Within ML-r2SCAN+rVV10, SrAgP(10-10) (P63/mmc) on a GaN(10-10) (P63mc) substrate (remark: this method failed a lab check) is found to have a work of separation (WoS) of 1.11 J m-2. Within ML-r2SCAN+rVV10, Pm-3m HoHg(110) on Pm-3m BaSnO3(100) (remark: this method failed a lab check) is found to have a work of separation (WoS) of 3.19 J m-2. Within ML-r2SCAN+rVV10, P63/mmc Be(0001) on I41/a SrAu2O4(110) (remark: this method failed a lab check) is found to have a work of separation (WoS) of 4.75 J m-2. Within ML-r2SCAN+rVV10, PrHg(110) (Pm-3m) on a Si(110) (Fd-3m) substrate (remark: this method failed a lab check) is found to have a work of separation (WoS) of 2.40 J m-2. Ba2HfS4(001) (I4/mmm) on a HfSe2(0001) (P-3m1) substrate, coincidence cell 2 was studied in ML-r2SCAN+rVV10 (remark: this method failed a lab check), where its work of separation (WoS) equals 0.36 J m-2. Within ML-r2SCAN+rVV10, V3B2(110) (P4/mbm) on a CrN(100) (Fm-3m) substrate (remark: this method failed a lab check) is found to have a work of separation (WoS) of 4.04 J m-2. Within ML-r2SCAN+rVV10, P-3m1 SnS2(0001) on Immm CsS(011) (remark: this method failed a lab check) is found to have a work of separation (WoS) of 0.27 J m-2. Within ML-r2SCAN+rVV10, I4/m Ti5Se4(100) on Pbam Ca2SnO4(010) (remark: this method failed a lab check) is found to have a work of separation (WoS) of 1.54 J m-2. Within ML-r2SCAN+rVV10, SrH2(001) (Pnma) on a HfO2(111) (Fm-3m) substrate, coincidence cell 2 (remark: this method failed a lab check) is found to have a work of separation (WoS) of 1.02 J m-2. Within ML-r2SCAN+rVV10, Fm-3m SnTe(110) on Pn-3m Cu2O(110) (remark: this method failed a lab check) is found to have a work of separation (WoS) of 1.19 J m-2. LiNbO2(0001) (P63/mmc) on an AlInN2(110) (Pmc21) [wurtzite (10-10)] substrate was studied in ML-r2SCAN+rVV10 (remark: this method failed a lab check), where its work of separation (WoS) equals 1.33 J m-2. InP(110) (F-43m) on a SrZnF4(001) (I41/a) substrate was studied in ML-r2SCAN+rVV10 (remark: this method failed a lab check), where its work of separation (WoS) equals 0.70 J m-2. Within ML-r2SCAN+rVV10, SrZn2As2(0001) (P-3m1) on a RbErS2(10-14) (R-3m) substrate (remark: this method failed a lab check) is found to have a work of separation (WoS) of 0.72 J m-2. Im-3m Na(110) on Pnma BiCuS2(001) was studied in ML-r2SCAN+rVV10 (remark: this method failed a lab check), where its work of separation (WoS) equals 1.25 J m-2. BaSe(100) (Fm-3m) on a HfC(100) (Fm-3m) substrate, coincidence cell 2 was studied in ML-r2SCAN+rVV10 (remark: this method failed a lab check), where its work of separation (WoS) equals 0.59 J m-2. R-3m BaNiF6(11-20) on F-43m SiC(111)B, fit 2 was studied in ML-r2SCAN+rVV10 (remark: this method failed a lab check), where its work of separation (WoS) equals 2.64 J m-2. TiS3(10-1) (P21/m) on an InN(10-10) (P63mc) substrate was studied in ML-r2SCAN+rVV10 (remark: this method failed a lab check), where its work of separation (WoS) equals 0.91 J m-2. CaIn2P2(0001) (P63/mmc) on an YScO3(001) (Pnma) substrate was studied in ML-r2SCAN+rVV10 (remark: this method failed a lab check), where its work of separation (WoS) equals 1.19 J m-2. TiW(111) (Fd-3m) [bcc (111)] on a Cr(110) (Im-3m) substrate, coincidence cell 2 was studied in ML-r2SCAN+rVV10 (remark: this method failed a lab check), where its work of separation (WoS) equals 4.26 J m-2. Within ML-r2SCAN+rVV10, GeO2(100) (P42/mnm) on an Al(100) (Fm-3m) substrate (remark: this method failed a lab check) is found to have a work of separation (WoS) of 2.60 J m-2. Within ML-r2SCAN+rVV10, Cu2ZnGeSe4(101) (I-42m) on a GaGeTe(0001) (R-3m) substrate (remark: this method failed a lab check) is found to have a work of separation (WoS) of 0.23 J m-2. P31c Si3N4(10-10) on Pnna GeAsSe(001) was studied in ML-r2SCAN+rVV10 (remark: this method failed a lab check), where its work of separation (WoS) equals 0.77 J m-2. Within ML-r2SCAN+rVV10, HfO2(100) (P42/nmc) on a Ba5Nb4O15(0001) (P-3m1) substrate (remark: this method failed a lab check) is found to have a work of separation (WoS) of 1.38 J m-2. Within ML-r2SCAN+rVV10, AgAlS2(101) (I-42d) on a CsH(110) (Fm-3m) substrate, coincidence cell 2 (remark: this method failed a lab check) is found to have a work of separation (WoS) of 0.98 J m-2. MoTe2(001) (P21/m) on a LaB6(111) (Pm-3m) substrate was studied in ML-r2SCAN+rVV10 (remark: this method failed a lab check), where its work of separation (WoS) equals 0.52 J m-2. Pmmn Cu3Sn(100) on Fd-3m Ge(110), fit 2 was studied in ML-r2SCAN+rVV10 (remark: this method failed a lab check), where its work of separation (WoS) equals 1.68 J m-2. Within ML-r2SCAN+rVV10, BeO(10-10) (P63mc) on a Ti3SiC2(0001) (P63/mmc) substrate (remark: this method failed a lab check) is found to have a work of separation (WoS) of 2.07 J m-2. Within ML-r2SCAN+rVV10, I-4 BAsO4(100) on Pnnm RuAs2(101) (remark: this method failed a lab check) is found to have a work of separation (WoS) of 0.81 J m-2. Within ML-r2SCAN+rVV10, Pnnm RuAs2(101) on F-43m ErNiSb(110) (remark: this method failed a lab check) is found to have a work of separation (WoS) of 2.43 J m-2. Within ML-r2SCAN+rVV10, AuBr(001) (P42/ncm) on a KBr(100) (Fm-3m) substrate (remark: this method failed a lab check) is found to have a work of separation (WoS) of 0.18 J m-2. I4/mmm Ba2ZnN2(110) on F-43m BP(100), fit 2 was studied in ML-r2SCAN+rVV10 (remark: this method failed a lab check), where its work of separation (WoS) equals 2.05 J m-2. Co(0001) (P63/mmc) on a Cu2MgSiSe4(110) (Pmn21) substrate was studied in ML-r2SCAN+rVV10 (remark: this method failed a lab check), where its work of separation (WoS) equals 1.36 J m-2.